ThRh (Pm-3m), Rh migration by the vacancy mechanism, path: the easiest by ML-r2SCAN on a learned potential's paths -> migration energy barrier 0.95 eV
AlFO (R$\bar{3}$m, no. 166), F$_{i}$ diffusion, ion charge: -1, path: the easiest by ML-r2SCAN on a learned potential's paths -> migration energy barrier 0.55 eV